Calculated results with some random noise added

{"compound": "diamond cubic Si", "space_group": "Fd-3m", "system": "Pt on Si's site next to interstitial Si", "method": "approximate HSE06", "remark": "Pt_Si–Si_i(+1) has rearranged away from the named sites; Pt_Si–Si_i(0) has rearranged away from the named sites", "thermodynamic charge transition level (+1/0) from the valence band [eV]": 0.04}
{"compound": "4H-SiC", "system": "Ga at a site normally held by Si as a nearest neighbour of the Be_Si substitutional defect", "method": "approximate HSE06", "-2/-3 level, VBM-referenced [eV]": 1.77}
{"compound": "polar orthorhombic HfO2", "system": "one O atom in an interstitial position next to an interstitial O atom", "method": "approximate HSE06", "remark": "O_i–O_i(-4) may not be converged", "binding energy of the complex formed via O_i(-2) + O_i(-2) → O_i–O_i(-4) [eV]": 0.7}
{"compound": "TiO2", "space_group": "I41/amd", "system": "migration of interstitial N, anatase, charge +3", "method": "approximate r2SCAN", "migration barrier (in all three dimensions) [eV]": 2.26}
{"compound": "zinc-blende BAs", "system": "As vacancy and Si at a site normally held by As on neighbouring sites", "method": "approximate HSE06", "remark": "Si_As–v_As(0) can rearrange into a lower defect; v_As(0) can rearrange into a lower defect", "binding energy evaluated at mid-gap [eV]": 0.46}
{"compound": "fcc Cu", "system": "Re on the Cu site paired with a Cu vacancy", "method": "approximate r2SCAN", "remark": "The lowest form has the vacancy as far from the guest as the definition allows, so they may repel, and be kept together only by the definition", "hopping barrier for long-range diffusion (in all three dimensions) [eV]": 1.17}
{"compound": "wurtzite AlN", "system": "first-neighbour pair formed by the Y-on-Al substitution and the Ga_Al substitutional defect", "method": "approximate HSE06", "neutral complex dissociation energy [eV]": -0.12}
{"compound": "α-quartz SiO2", "system": "Al_Si substitutional defect with the N_O substitutional defect as its nearest neighbour", "method": "approximate HSE06", "(+1/0) level measured from the valence band maximum [eV]": 1.2}
{"compound": "zinc-blende GaP", "space_group": "F-43m", "system": "N on P's site next to a vacancy of P", "method": "approximate HSE06", "remark": "N_P–v_P can rearrange into a lower defect", "ε(+1/-1) measured down from the conduction band edge [eV]": 0.58}
{"compound": "diamond", "system": "Si_C-H_i complex", "method": "approximate HSE06", "remark": "Si_C–H_i(0) is lower with its parts further apart", "pair binding energy for a Fermi level at mid-gap [eV]": -0.23}
{"compound": "InGaZnO4", "space_group": "P2/m", "system": "nearest-neighbor pair of the indium vacancy and lithium replacing a zinc atom, an ordered alloy", "method": "approximate HSE06", "remark": "Li_Zn–v_In(0) can rearrange into a lower defect; the host may rearrange around Li_Zn–v_In(0); Li_Zn–v_In can rearrange into a lower defect; the host may rearrange around v_In(0)", "binding energy in the neutral charge state [eV]": 0.77}
{"compound": "α-Al2O3", "space_group": "R-3c", "system": "Ti_Al-Zr_Al pair", "method": "approximate HSE06", "transition level above valence band (+2/+1) [eV]": 3.43}
{"compound": "wurtzite GaN", "system": "F_N-Si_Ga complex", "method": "approximate HSE06", "ε(+3/+1) measured down from the conduction band edge [eV]": 1.51}
{"compound": "wurtzite BeO", "system": "interstitial Na [+1]", "method": "approximate r2SCAN", "diffusion barrier (within the (0 0 1) plane) [eV]": 0.36}
{"compound": "zircon (ZrSiO4)", "system": "Al_Si-Y_Zr complex", "method": "approximate HSE06", "stabilization energy of the pair in Al_Si(-1) + Y_Zr(-1) → Al_Si–Y_Zr(-2) [eV]": -0.23}
{"compound": "ZrO2", "space_group": "P21/c", "system": "interstitial Ru atoms, q = +4, monoclinic, unpaired electrons: 2", "method": "approximate HSE06", "migration barrier (along [1 0 1]) [eV]": 3.48}